Estimates, from a fitted model

Each compound, then its ML-estimated elastic constant C11 [gigapascals]
Cd2Ge is 90
NbAlMo is 325
K4MnBr5.98Cl0.02 is 32.1
PbI4 [Pa-3] is 20.0
Be2IrO4 is 350
La0.3Y0.7Cu2 is 113
Ba3Gd2Ge3O12 is 151
Ta0.95La0.05Sb [I4_1md] is 229